A Br substitutional on Te in tetragonal Ba<sub>2</sub>OTe (P4/nmm) was studied in ML-DD-RSH-CAM (remark: further charges may be stable), where its (1+/0) donor level above the valence band equals 3.2 eV.

Within ML-r2SCAN with HSE06 band edges, a native C interstitial in monoclinic BaSiC (P2) (remark: further charges may be stable) is found to have a (1+/0) donor level above the valence band of 0.4 eV.

Within ML-r2SCAN+rVV10 with HSE06 band edges, Se on Cd's site in HgCd3Se4 (P-43m) (remark: further charges may be stable) is found to have a (1+/0) donor level above the valence band of 0.4 eV.

Within ML-HSE06, an Y-on-Si antisite in orthorhombic YSiO<sub>2</sub>N (Cmcm) (remark: further charges may be stable) is found to have a (1+/0) donor level above the valence band of 0.5 eV.